Surrogate-model predictions for materials that may not exist (not first-principles results)

With ML-r²SCAN, we obtain for Sc5TiZn6 [Cmmm, no. 65] a volume-normalised absorption cross-section of a small spherical particle in water over 700–1350 nm of 5.82 μm²/μm³.

Calculations on Sc4Se2TeZr [P2/m, no. 10] with ML-r²SCAN yield a volume-normalised absorption cross-section of a small spherical particle in water over 700–1350 nm of 7.44 μm²/μm³.